Approximate values from a learned model for known or invented materials

| Crystal | Space group | System | Functional | Remark | Result |
|---|---|---|---|---|---|
| PbTiO3/BiInO3 heterojunction on La0.5Y0.5ScO3(001) | - | - | an ML model of a dielectric-dependent hybrid + spin-orbit coupling | this method failed a lab check | valence band offset ΔE_v (positive if lower in BiInO3) 0.27 eV |
| cubic zirconium molybdate(210) | P213 | - | ML-RPBE | - | DFT (RPBE) adsorption energy for N* 1.95 eV |
| trigonal lithium indium molybdenum oxide (LiInMo3O8) | P3m1 | Sn_In defect | ML-HSE | further charges may be stable | transition level ε(+1/0) measured from the VBM 2.15 eV |
| amorphous In0.49Ga0.32Sn0.19O1.59 | - | - | ML-r2SCAN+rVV10 | a learned potential made the glass | ΔE_form -1.84 eV atom⁻¹ |
| Cd0.4375Hg0.5625Te/CdTe0.4375Se0.5625 heterojunction on CdTe(110) | - | - | ML-HSE06 + spin-orbit coupling | this method failed a lab check | conduction band offset ΔE_c (positive if lower in Hg0.5625Cd0.4375Te) 0.14 eV |
| orthorhombic gold antimonide (Au5Sb) | Cmmm | - | ML-r²SCAN | - | predicted E_g 0.00 eV |
| Ba3Au4In4 | Immm | neutral Ba vacancy, Ba-rich | ML-r²SCAN | - | E_f 2.86 eV |
| HgSb2TeW4S10 | Pm | O on S's site | an ML model of the study of a defect (r2SCAN+rVV10, against HSE06's band edges) | further charges may be stable | defect formation enthalpy at mid-gap E_F under the growth conditions most favourable to the defect 0.63 eV |
| I4/mmm MoSi2(001) on P63/mmc YCuO2(11-20) | - | - | ML-r2SCAN+rVV10 with HSE06 band edges | this method failed a lab check | electron injection barrier 1.55 eV |
| Li18ZnMg2Hf6Zr6N24 | P-3m1 | neutral N vacancy, N-rich | ML-r²SCAN | - | E_f 3.87 eV |
| trigonal calcium lead chloride (Ca2PbCl6) | P-31m | (0001) facet | ML-r²SCAN | - | surface energy σ 0.12 J/m2 |
| TiSb2(110)/Pt2B(0001) interface | - | - | ML-r2SCAN+rVV10 | this method failed a lab check | ideal work of separation (W_sep) 3.04 J/m2 |